At the ML-r2SCAN level, InNb3O9 (P21/c) shows a total (electronic + ionic) dielectric constant of 47. At the ML-HSE06 with spin–orbit coupling level, an InAlAs (In content 81.25%)/Si heterostructure on a (001) Si substrate (remark: this method failed a lab check) shows a hole barrier from In0.8125Al0.1875As into Si of 0.7 eV. According to an ML model of a dielectric-dependent hybrid with spin–orbit coupling, a CaZrO3/BaHf0.5Sn0.5O3 heterostructure on a (001) BaZr0.5Ti0.5O3 substrate (remark: this method failed a lab check) has a hole barrier from CaZrO3 into BaHf0.5Sn0.5O3 of 0.1 eV. According to ML-r2SCAN+rVV10 with HSE06 band edges, a film of I41/amd ZrSiO4(100) on Cm AlGa3N4(010) [wurtzite (11-20)] has a hole barrier from ZrSiO4 into AlGa3N4 of -2.2 eV. At the ML model of a dielectric-dependent hybrid with spin–orbit coupling level, a Sr0.5Pb0.5SnO3/LaScO3 heterostructure on a (001) Ba0.5Ca0.5HfO3 substrate (remark: this method failed a lab check) shows a hole barrier from Sr0.5Pb0.5SnO3 into LaScO3 of 0.4 eV. At the ML-HSEsol level, KYb(NH2)4 (C2/c) shows an estimated bandgap of 3.8 eV. According to ML-r2SCAN+rVV10 with HSE06 band edges, monolayer SnS on TaSe2 (remark: this method failed a lab check) has an n-type SBH of 1.9 eV. At the ML-r2SCAN level, Ca3Au2Al4 (C2/m) shows a free-carrier plasma frequency of 3.9 eV.